Approximate values from a learned model for materials that may not exist (not calculations).

ML-r²SCAN+U run on Ga2Cr3O12(01-1) slab [P-1] finished: ionisation energy = 8.4 eV
ML-r²SCAN run on Rb3V3O8(01-13) slab [P-3m1] finished: ionisation energy = 3.7 eV
ML-r²SCAN run on BaLu2Te4 [Pnma], (100) surface finished: ionisation energy = 4.3 eV
ML-r²SCAN+U+rVV10 run on FeWO4 [C2/m], (510) surface finished: ionisation energy = 5.4 eV
ML-r²SCAN+rVV10 run on BaHf3Pa2Te6O24(11-1) slab [P2_1] finished: ionisation energy = 6.2 eV
ML-r²SCAN+rVV10 run on BaPb3S4(110) slab [Cmmm] finished: ionisation energy = 4.3 eV
ML-r²SCAN+rVV10 run on VSbF10(02-1) slab [P-1] finished: ionisation energy = 10.3 eV
ML-r²SCAN+rVV10 run on KAg2TaTe4(131) slab [Ama2] finished: ionisation energy = 4.8 eV
ML-r²SCAN run on Mg(IO3)2 [P21], (001) surface finished: ionisation energy = 7.1 eV
ML-r²SCAN run on Sr2I3F13(11-2) slab [P-1] finished: ionisation energy = 7.4 eV
ML-r²SCAN+rVV10 run on C12H7CuN6O2(301) slab [P2_1] finished: ionisation energy = 4.8 eV
ML-r²SCAN run on Ba4Si7Hg6As3P13(001) slab [C2/c] finished: ionisation energy = 4.5 eV
ML-r²SCAN run on In2Ag2B2Se2S5(110) slab [P-1] finished: ionisation energy = 5.9 eV
ML-r²SCAN+rVV10 run on Cu4Ag6Sn3Hg5Ge2S20(110) slab [Pmn2_1] finished: ionisation energy = 5.4 eV
ML-r²SCAN run on La7FeO12 [R-3], (21-34) surface finished: ionisation energy = 3.7 eV
ML-r²SCAN+rVV10 run on SrMgAg4Ge2Te8(001) slab [I-42m] finished: ionisation energy = 5.2 eV
ML-r²SCAN run on La8Gd8Al16O47 [Pm], (111) surface finished: ionisation energy = 3.6 eV
ML-r²SCAN+rVV10 run on Cs2ThTe3(110) slab [C2/m] finished: ionisation energy = 3.9 eV
ML-r²SCAN run on In3AsP2(112) slab [Imm2] finished: ionisation energy = 5.3 eV
ML-r²SCAN run on Mg5Ra2O7(311) slab [C2/m] finished: ionisation energy = 3.8 eV
ML-r²SCAN+rVV10 run on C2H5O5P(102) slab [P2_12_12_1] finished: ionisation energy = 7.0 eV
ML-r²SCAN+rVV10 run on NaAgPuS3 [P21/m], (10-1) surface finished: ionisation energy = 4.7 eV
ML-r²SCAN+rVV10 run on Ba2SrAl6O12(01-15) slab [R-3] finished: ionisation energy = 5.6 eV
ML-r²SCAN+rVV10 run on C6H12PN3S(10-11) slab [R3m] finished: ionisation energy = 5.1 eV
ML-r²SCAN+rVV10 run on PuO2(NO3) [Imm2], (100) facet finished: ionisation energy = 7.7 eV
ML-r²SCAN run on Mg2AsCl(10-11) slab [R-3m] finished: ionisation energy = 4.5 eV
ML-r²SCAN+U+rVV10 run on Cr9Si2O15(CH3)2(BO3) [P-1], (0001) facet finished: ionisation energy = 6.0 eV
ML-r²SCAN+rVV10 run on Ca4Hg2As2Se3(01-13) slab [P-3m1] finished: ionisation energy = 4.1 eV
ML-r²SCAN run on CsKH4 [P1], (001) surface finished: ionisation energy = 4.2 eV
ML-r²SCAN run on Sm3CuGeS7(11-20) slab [P6_3] (remark: 4f levels left out) finished: ionisation energy = 4.3 eV
ML-r²SCAN run on Si2GeO6 [Pnnm], (310) surface finished: ionisation energy = 8.1 eV
ML-r²SCAN+rVV10 run on MgCdGa4S8(121) slab [P-4] finished: ionisation energy = 6.4 eV